The following values are all machine-learning estimates of the named functional's results, rather than calculations or measurements. Some random noise has been added.

Within the estimated HSE06 approximation, the binding energy for neutral defects (positive means attraction) for an O(Si)-Ta(i) pair in zinc-blende SiGe (F-43m, No. 216, chemically ordered alloy) takes the value 2.9 eV.
For a system consisting of the bromine-lithium pair (Br_Se–Li_i) in zincblende ZnSe (No. 216), the estimated HSE06 binding energy E_b for neutral pair from neutral constituents (isolated defects minus complex) is 0.56 eV.
Evaluating the binding energy (positive if they attract) (between neutral defects) for a Zn–Cd defect pair (ZnSi–CdSi) in silicon-I with estimated HSE06 gives about 1.5 eV.
Turning to the TaNi2/Si(111) heterointerface hosting the Te_Si substitutional defect (remark: an idealized interface), the estimated r2SCAN bulk-to-interface segregation energy amounts to about -1.81 eV.
Density functional theory with estimated r2SCAN puts the best-site segregation energy (interface minus semiconductor interior) for the Pt interstitial where CoSi meets Si(111) (remark: an idealized interface) at -2.1 eV.
The short answer is that the estimated r2SCAN interface segregation energy (referenced to the dopant inside the semiconductor, negative if the best interface site attracts it) for Ni at an interstitial site at an interface site in the Os/Si(001) stack (remark: an idealized interface) is -1.4 eV.
If estimated r2SCAN is used for the H interstitial sitting between the Zr2Si (relaxed from COD 2310931) film and the Ge(001) surface (remark: an idealized interface), the resulting interface segregation energy is -1.04 eV.
Entry for a W(i)-Si(O) pair in rutile germanium dioxide (P4_2/mnm): estimated HSE06 pairing energy for neutral defects (> 0 is attractive) = 3.1 eV.
As for W at an interstitial site at the interface between ZrIr3 and Si(111) (remark: an idealized interface), the interface segregation energy (lowest-energy interface site minus semiconductor bulk site) with estimated r2SCAN comes out at about -2.6 eV.
In the case of the F-Au pair (F_O–Au_i) in zircon (ZrSiO4), the association energy (neutral pair from neutral constituents, positive if bound) from estimated HSE06 is 2.5 eV.
Estimated pair binding energy (neutral defects, positive means attraction) for the $\mathrm{Zr_{Ge}}$–$\mathrm{Sr_{Ge}}$ pair in α-Ge (estimated HSE06): about 2.5 eV.
Within estimated HSE06, the association energy for neutral pair from neutral constituents (> 0 is attractive) for a Hf–Zr defect pair (Hfᵢ–Zr_Ga) in CuAu-I ordered In₀.₅Ga₀.₅As (alloy in an ordered configuration) comes to about 0.4 eV.
We report the estimated HSE06 binding energy (positive if they attract) (between neutral defects) for Mg on Si's site next to Sb on C's site in 3C-SiC (F-43m) as 2.7 eV.
